Estimated by a model fitted to DFT

With ML-estimated r²SCAN+rVV10, we obtain for P4/mmm BaNb4O6(001) on Ia-3 AgSbF6(100) (remark: this method failed a lab check: work of separation) a W_sep of 1.61 J m⁻².